Properties predicted by machine learning for materials that may not exist:

We ran ML-r²SCAN on orthorhombic TiMnN₂ (Amm2, #38) and found that its electrical resistivity at 300 K is 57 μΩ cm.
When cubic NiMg₃ (Pm3̄m, #221) is calculated with ML-r²SCAN, the electrical resistivity at 300 K is 7 μΩ cm.
When Ir3Sn5P (C2/m) is calculated with ML-r²SCAN, the electrical resistivity at 300 K is 78 μΩ cm.
When tetragonal La₅Zn₄In (P4/mmm, #123) is calculated with ML-r²SCAN, the electrical resistivity at 300 K is 77 μΩ cm.
When monoclinic HfNb₂As₆Pt₃ (C2, #5) is calculated with ML-r²SCAN, the electrical resistivity at 300 K is 80 μΩ cm.
When hexagonal TiMnPt₂ (P6₃/m, #176) is calculated with ML-r²SCAN, the electrical resistivity at 300 K is 37 μΩ cm.
When rhombohedral Zr₃MoP₄ (R3̄m, #166) is calculated with ML-r²SCAN, the electrical resistivity at 300 K is 48 μΩ cm.
When orthorhombic ordered YAs₀.₂₅Sb₀.₇₅ (Cmmm, #65) is calculated with ML-r²SCAN, the electrical resistivity at 300 K is 28 μΩ cm.